# Values estimated by a neural network for possibly hypothetical materials

We ran ML-DFT-HSE06 on Fr2CsBr2ClF12 (space group Fdd2) and found that its predicted band gap with spin-orbit coupling is 5.19 eV.
When C10H14ClNO3 (space group P21) is calculated with ML-DFT-HSE06, the predicted band gap with spin-orbit coupling is 4.48 eV.
We ran ML-DFT-r2SCAN on Au3 Cu1 Mn1 (space group C2/m) and found that its predicted band gap with spin-orbit coupling is 0.00 eV.
We ran ML-DFT-r2SCAN on Al2 Bi1 Pd2 (space group C222) and found that its predicted band gap with spin-orbit coupling is 0.00 eV.
We ran ML-r²SCANh on Ba1 K1 O6 Ta1 Ti1 (space group R3m) and found that its predicted band gap with spin-orbit coupling is 3.31 eV.
When C2H6KNO4S2 (space group P21/c) is calculated with ML-DFT-HSE06, the predicted band gap with spin-orbit coupling is 7.32 eV.
We ran ML-DFT-r2SCAN on Mg2Zn5Y (space group Cmcm) and found that its predicted band gap with spin-orbit coupling is 0.00 eV.
We ran ML-r²SCAN+rVV10 on B1 Bi1 Y3 (space group Pm-3m) and found that its predicted band gap with spin-orbit coupling is 0.00 eV.